crystal; space group; method; result
La2Ni4ZnV; P-3m1; ML-DFT-r2SCAN; imaginary relative permittivity (2nk) at 633 nm 22
CaCd2S3; Imm2; ML-DFT-r2SCAN; binding energy of the hole polaron 76 meV
Ba3Ir2ZrO9; P-3m1; ML-r²SCAN+U; transport spin polarisation -100 %
ScMg2Ag; Fm-3m; ML-DFT-r2SCAN; magnetization M 0.00 Bohr magnetons per atom